Machine-learning estimates for real and hypothetical materials (not first-principles results)

Calculations on C14H12Br2N6O2S (P-1) with ML-r2SCAN+rVV10 shifted to the HSE06 gap yield an E_onset (direct absorption, α = 1/μm) of 3.83 eV.
With ML-r2SCAN+rVV10 shifted to the HSE06 gap, we obtain for MgRb3Br5 (No. 140) an E_onset (direct absorption, α = 1/μm) of 5.13 eV.
With ML-r2SCAN+rVV10 shifted to the HSE06 gap, we obtain for GdSbSe3 (R3m) an E_onset (direct absorption, α = 1/μm) of 1.37 eV.
With ML-r2SCAN shifted to the HSE06 gap, we obtain for SrCa2TiV2Si2O11 (P6322) an E_onset (direct absorption, α = 1/μm) of 2.32 eV.